Surrogate-model predictions

Q: What does ML-estimated r2SCAN+rVV10 give for Fm-3m BaS(100) on P42/mnm GeO2(100)?
A: The work of separation per unit area is 0.65 J m⁻².

Task: estimate the ML-estimated r2SCAN+rVV10 result for rhombohedral Sb$_{2}$TeSe$_{2}$(0001) deposited on rhombohedral Bi$_{2}$Se$_{3}$(0001).
Answer: work of separation per unit area 0.32 J m⁻²

Q: What does ML-estimated r2SCAN+rVV10 give for Pm-3m HoHg(111) on R-3m PdCoO2(0001)?
A: The work of separation per unit area is 4.68 J m⁻².

Q: What does ML-estimated r2SCAN+rVV10 give for monoclinic TiO(201) deposited on tetragonal Mo$_{3}$B$_{2}$(201)?
A: The work of separation per unit area is 2.95 J m⁻².

Task: estimate the ML-estimated r2SCAN+rVV10 result for fcc Pd(110) deposited on orthorhombic AlInN$_{2}$(100) [wurtzite (11-20)] (remark: this method failed a lab check: work of separation).
Answer: work of separation per unit area 2.51 J m⁻²

Task: estimate the ML-estimated r2SCAN+rVV10 result for I4/mmm MoSi2(001) on R-3m As(0001).
Answer: work of separation per unit area 0.97 J m⁻²

Q: What does ML-estimated r2SCAN+rVV10 give for I4/mcm TiSb2(110) on Fm-3m NdSb(100)?
A: The work of separation per unit area is 1.07 J m⁻².

Task: estimate the ML-estimated r2SCAN+rVV10 result for hexagonal Ta$_{4}$AlC$_{3}$(0001) deposited on cubic Pd$_{3}$Sn(111).
Answer: work of separation per unit area 4.21 J m⁻²